At the ML-DFT-r2SCAN level, Cu1 Y4 Zn3 in P4/mmm shows a shear modulus of 37.6 GPa.
According to ML-r2SCAN+U, La16 O48 Ta1 W15 in Cc has a shear modulus of 59 GPa.